Surrogate-model predictions (not calculations)

amorphous SiO₂/HfO₂ stack with an oxide layer whose cations are 50% magnesium and 50% tungsten at a combined areal density of 3.6×10¹⁴ cm⁻² | ML-r²SCAN (remark: a learned potential made the glass; this method failed a lab check; the HfO2 is largely crystalline) | ΔVT: -0.20 V
SiO₂/HfO₂ (amorphous, oxide dipole layer with Ti/Ac = 75/25) | ML-r²SCAN (remark: a learned potential made the glass; this method failed a lab check; the HfO2 is largely crystalline) | ΔVT: -0.24 V
SiO₂/HfO₂ (amorphous, oxide dipole layer with P/La = 50/50) | ML-r²SCAN (remark: a learned potential made the glass; this method failed a lab check; the HfO2 is largely crystalline) | ΔVT: -0.49 V
SiO₂/HfO₂ (amorphous, oxide dipole layer with Ba/Pm = 75/25) | ML-r²SCAN (remark: a learned potential made the glass; this method failed a lab check; the HfO2 is largely crystalline) | ΔVT: -1.19 V
amorphous SiO2/HfO2 with an oxide layer of 75% Ga and 25% Yb | ML-r²SCAN (remark: a learned potential made the glass; this method failed a lab check; the HfO2 is largely crystalline) | ΔVT: 0.04 V
SiO₂/HfO₂ (amorphous, oxide dipole layer with Sr/W = 75/25) | ML-r²SCAN (remark: a learned potential made the glass; this method failed a lab check; the HfO2 is largely crystalline) | ΔVT: -0.91 V
amorphous SiO2/HfO2 with an oxide layer of 75% P and 25% Ca | ML-r²SCAN (remark: a learned potential made the glass; this method failed a lab check; the HfO2 is largely crystalline) | ΔVT: -0.55 V
SiO₂/HfO₂ (amorphous, oxide dipole layer with Th/P = 75/25) | ML-r²SCAN (remark: a learned potential made the glass; this method failed a lab check; the HfO2 is largely crystalline) | ΔVT: -0.41 V
amorphous SiO2/HfO2 with an oxide layer of 75% Na and 25% La | ML-r²SCAN (remark: a learned potential made the glass; this method failed a lab check; the HfO2 is largely crystalline) | ΔVT: -1.41 V
amorphous SiO2/HfO2 with an oxide layer of 75% Ba and 25% Tc | ML-r²SCAN (remark: a learned potential made the glass; this method failed a lab check; the HfO2 is largely crystalline) | ΔVT: -1.05 V
SiO₂/HfO₂ (amorphous, oxide dipole layer with Ta/Pm = 75/25) | ML-r²SCAN (remark: a learned potential made the glass; this method failed a lab check; the HfO2 is largely crystalline) | ΔVT: -0.21 V
SiO₂/HfO₂ (amorphous, oxide dipole layer with V/Nb = 75/25) | ML-r²SCAN (remark: a learned potential made the glass; this method failed a lab check; the HfO2 is largely crystalline) | ΔVT: -0.24 V